formula	space group	theory	ε(0)
Cs3Mg3CdTe4S3	Cc	ML-r2SCAN	8.8
Ba2HfReN5	Pnma	ML-r2SCAN	22.9
Y3AmS6	P21/m	ML-r²SCAN and r²SCAN+rVV10	16.5
MnFe(InO3)2	P-1	ML-r²SCAN+U and HSE06	16.9
Ca2SeF2	P-3m1	ML-r2SCAN	9.8
LiCaBO3	P-1	ML-r2SCAN	8.3
BaPb2IF5	P4/nmm	ML-r²SCAN0	20.0
RaPa2N4	Fd-3m	ML-r2SCAN	32.5
CaTe	P6_3mc	ML-r²SCAN and r²SCAN+rVV10	6.32
Rb3Sc(BO3)2	P-31m	ML-r²SCAN0	8.5
TlSrIO6	P312	ML-r2SCAN	10.0
CdHo2Te4	Fd-3m	ML-r²SCAN and r²SCAN+rVV10	14.1
HgZnGe2As3P	P1	ML-r²SCANh	16.4
Li2RhScSi4O12	C2	ML-r²SCAN+U, with HSE06's ε∞	8.2
Zr2Rh2InSb	I-42d	ML-r2SCAN	24.4
6H-Ba3NiRu2O9	-	ML-r²SCAN+U and PBEsol+U	21.5
K3La9Zr4Ti2O27	P2_1/c	ML-r²SCANh	27.2
SbBO3	Cc	ML-r²SCAN and r²SCAN+rVV10	8.1
minrecordite (CaZn(CO3)2)	-	ML-r²SCAN+U, with HSE06's ε∞	9.0
NH4HCO2	Pc	ML-r²SCAN and r²SCAN+rVV10	4.44
Zr3TiO8	Cmc21	ML-PBE0	25.7
NpO2(IO3)	Pna2_1	ML-r2SCAN	12.6
GdCuS3	C2	ML-r²SCAN and HSE06	14.9
In3SbS4	Pnma	ML-r2SCAN	28.0